DyNiGe (space group P-6m2) / ML-r²SCAN / formation energy from the elements -0.82 eV atom⁻¹
GaSi₁₈P₆ (space group P3̄1m, trigonal) / ML-r²SCAN / shear elastic modulus 27.3 GPa
LiGeSe2F (space group Pm) / ML-r²SCAN+rVV10 / formation energy from the elements -1.37 eV atom⁻¹
Pd8AuSb2 (space group C2/m) / ML-HSE / estimated Eg 0.00 eV
Ba2Zr9Al2Pb6Se5O24 (space group P1) / ML-r²SCAN / formation energy from the elements -2.78 eV atom⁻¹
Rb2FeMgF6 (space group Fm-3m) / ML-r²SCAN / estimated Eg 1.49 eV
cubic BP(100) covered by tetragonal Ag₂BaGeS₄(001), lattice match 2 / ML-r²SCAN+rVV10 with HSE06 band edges / valence band lineup (Ag₂BaGeS₄ measured from BP) -0.08 eV
monoclinic Ga₂O₃(100) covered by cubic Cu(100) / ML-r²SCAN+rVV10 (remark: this method failed a lab check) / work per unit area to separate the interface into two free surfaces 0.96 J/m²
Zr5Fe2 (space group C2/c) / ML-r²SCAN / intrinsic resistivity at 300 K 180 μΩ cm
GaIn3O3 (space group Cmc21) / ML-r²SCAN / estimated Eg 0.00 eV
V₂Co₁₂WS₂₄ (vanadium cobalt tungsten sulfide) (space group C2, monoclinic) / ML-r²SCAN / ħω_p 0.64 eV
Pbcn W2C(010) on P212121 As2O5(110) / ML-r²SCAN+rVV10 (remark: this method failed a lab check) / work per unit area to separate the interface into two free surfaces 3.11 J/m²
TlBa2ReN4 (space group P21/m) / ML-HSE / estimated Eg 2.64 eV
InP/AlAsP (50% P) heterojunction on GaP(001) / ML-HSE06 + SOC (remark: this method failed a lab check) / conduction band lineup (AlAs₀.₅P₀.₅ measured from InP) 0.02 eV
YNb(PO4)2(TeO4) (space group Cc) / ML-r²SCAN / shear elastic modulus 34.8 GPa
RbLiBi₂Mo₄O₁₆ (space group C2/c, monoclinic) / ML-r²SCAN / isotope-pure κph at T = 300 K, averaged over directions (BTE, r2SCAN) 0.96 W/m-K
bilayer CdI₂O₆ / ML-r²SCAN+rVV10 (remark: this method failed a lab check) / energy per unit area required to separate the layers 0.789 J/m²
chromium in nickel at 450 K / ML-r²SCAN / grain boundary segregation free energy -0.19 eV
Pr₂ScGaO₆ (praseodymium scandium gallium oxide) (space group P2₁/c, monoclinic), point defect V_O[0], O-rich / ML-r²SCAN / ΔEf 6.07 eV
orthorhombic FeSe₂(010) covered by cubic ZnS(100) / ML-r²SCAN+rVV10 with HSE06 band edges / valence band lineup (ZnS measured from FeSe₂) -1.08 eV
Na₆TaSbS₈ (space group P4̄, tetragonal) / ML-r²SCAN+rVV10 / estimated Eg 2.37 eV
Mo-ended rhombohedral MoB2-type MoB₂(0001)/Pt(111) interface / ML-r²SCAN+rVV10 (remark: this method failed a lab check) / reversible work per unit area to separate the interface into two free surfaces 5.57 J/m²
amorphous Si41Ni23P20Al16 oxide / ML-r²SCAN+rVV10 (remark: a learned potential made the glass) / ΔE_form -2.69 eV atom⁻¹
Ir(111) on SnO(001) (litharge structure) / ML-r²SCAN+rVV10 (remark: this method failed a lab check) / reversible work per unit area to separate the interface into two free surfaces 2.14 J/m²